Estimated by a model fitted to DFT

ML-r2SCAN gives S in interstitial configuration [-2] in bixbyite Y2O3 a migration barrier of 1.73 eV.

surrogate r2SCAN gives Ba on the C site paired with a C vacancy, q = +2 in SiC (3C) an energy barrier for diffusion (excluding formation) of 5.74 eV.

surrogate HSE06 gives C migration by the interstitial mechanism in ZrSiO4 (space group I41/amd) (zircon-type, charge +4) a migration barrier of 1.96 eV.

surrogate HSE06 gives interstitial Zr diffusion in Sc2O3 (space group Ia-3) (bixbyite, charge +4) a rate-limiting migration barrier of 2.32 eV.

surrogate r2SCAN predicts that Cd_Ta–V_Ta pair in WC-type TaN has a migration energy of 3.27 eV.

estimated HSE06 gives P(O) diffusing via V(O), q = +1 in Al2O3 (corundum) a rate-limiting migration barrier of 2.69 eV.

ML-r2SCAN gives Ga on the Ge site paired with a Ge vacancy [0] in germanium a migration barrier of 0.88 eV.

ML-predicted r2SCAN gives the Co interstitial in the +1 charge state in zinc-blende AlAs a rate-limiting migration barrier of 0.61 eV.